Neural-network predictions for real and hypothetical materials (not calculations).

Rb₂GeF₆ (rubidium hexafluorogermanate) (Fm3̄m, no. 225) / ML-r²SCAN / vibrational free energy F_vib at T = 50 K 47.1 meV atom⁻¹
CuCr₄GeTe₈ (F4̄3m, no. 216) / ML-r²SCAN / vibrational free energy F_vib at T = 50 K 25.1 meV atom⁻¹
SrTi₂O₅ (C2/c, no. 15) / ML-r²SCAN / vibrational free energy F_vib at T = 50 K 66.6 meV atom⁻¹
Fe₂C₂Sr₃H₃F₅ (C2/c, no. 15) / ML-r²SCAN / vibrational free energy F_vib at T = 50 K 95.0 meV atom⁻¹
Ca₅Al₂P₆ (Pbam, no. 55) / ML-r²SCAN / vibrational free energy F_vib at T = 50 K 42.2 meV atom⁻¹
MnAl₂FeO₄ (R3m, no. 160) / ML-r²SCAN / vibrational free energy F_vib at T = 50 K 72.2 meV atom⁻¹
Ba5Cu2O8 (I4/mmm) / ML-r²SCAN / vibrational free energy F_vib at T = 50 K 46.1 meV atom⁻¹
Rb₅LiSrSi₂O₈ (C2/c, no. 15) / ML-r2SCAN+U / vibrational free energy F_vib at T = 50 K 59.2 meV atom⁻¹
Ba₃Sr₃Sb₂P₂ (P2₁/c, no. 14) / ML-r2SCAN+rVV10 / vibrational free energy F_vib at T = 50 K 19.2 meV atom⁻¹
MgNiGeO4 (P-1) / ML-r2SCAN+U / vibrational free energy F_vib at T = 50 K 74.1 meV atom⁻¹
Ba2InSb2F (P42/mcm) / ML-r2SCAN+rVV10 / vibrational free energy F_vib at T = 50 K 19.2 meV atom⁻¹
Sr₃PtSe₂ (Immm, no. 71) / ML-r2SCAN+rVV10 / vibrational free energy F_vib at T = 50 K 18.9 meV atom⁻¹
TlZn₈Ag₄F₂₅ (C2/m, no. 12) / ML-r²SCAN / vibrational free energy F_vib at T = 50 K 41.7 meV atom⁻¹
Ca₃Mg₃Ni₂O₈ (Ibam, no. 72) / ML-r2SCAN+U / vibrational free energy F_vib at T = 50 K 62.7 meV atom⁻¹
C10H6CaN4O4 (I41/amd) / ML-r2SCAN+rVV10 / vibrational free energy F_vib at T = 50 K 178.8 meV atom⁻¹
Sn₄Al (P2₁3, no. 198) / ML-r²SCAN / vibrational free energy F_vib at T = 50 K 20.4 meV atom⁻¹
Sr₈TiPb₂O₁₄ (C2, no. 5) / ML-r²SCAN / vibrational free energy F_vib at T = 50 K 48.4 meV atom⁻¹
Li2CdSiS4 (I-42m) / ML-r2SCAN+rVV10 / vibrational free energy F_vib at T = 50 K 50.4 meV atom⁻¹
Pr₅Ga₃ (P6₃/mmc, no. 194) / ML-r²SCAN / vibrational free energy F_vib at T = 50 K 15.7 meV atom⁻¹
Ca4As2S (Fd-3m) / ML-r2SCAN+rVV10 / vibrational free energy F_vib at T = 50 K 30.6 meV atom⁻¹
Ba₅(TaO₄)₃Br (P2, no. 3) / ML-r²SCAN / vibrational free energy F_vib at T = 50 K 51.9 meV atom⁻¹
V₄Co₂₃ (P6₃/mmc, no. 194) / ML-r²SCAN / vibrational free energy F_vib at T = 50 K 38.4 meV atom⁻¹
Fe(PO₄)F (C2/c, no. 15) / ML-r2SCAN+U / vibrational free energy F_vib at T = 50 K 79.6 meV atom⁻¹
NaBaZrF₇ (Pnma, no. 62) / ML-r²SCAN / vibrational free energy F_vib at T = 50 K 46.9 meV atom⁻¹
CuScSe₂ (Pnma, no. 62) / ML-r²SCAN / vibrational free energy F_vib at T = 50 K 27.3 meV atom⁻¹
Na₃Si₂Te₆N₁₃ (P2₁/m, no. 11) / ML-r²SCAN / vibrational free energy F_vib at T = 50 K 73.0 meV atom⁻¹
SrMn₃Cu₃Hg₈PdS₁₆ (P6̄m2, no. 187) / ML-r²SCAN / vibrational free energy F_vib at T = 50 K 29.5 meV atom⁻¹
ScSnVO₆ (P4₂nm, no. 102) / ML-r2SCAN+U / vibrational free energy F_vib at T = 50 K 70.2 meV atom⁻¹
HfFe6Ge6 (P6/mmm) / ML-r²SCAN / vibrational free energy F_vib at T = 50 K 35.0 meV atom⁻¹
Y₆Ti₂Si₇Ge₆ (Pnn2, no. 34) / ML-r²SCAN / vibrational free energy F_vib at T = 50 K 37.2 meV atom⁻¹
Cs₂KRh(CN)₆ (P2₁/c, no. 14) / ML-r²SCAN / vibrational free energy F_vib at T = 50 K 89.0 meV atom⁻¹
BeZnO₂ (P4̄m2, no. 115) / ML-r²SCAN / vibrational free energy F_vib at T = 50 K 85.3 meV atom⁻¹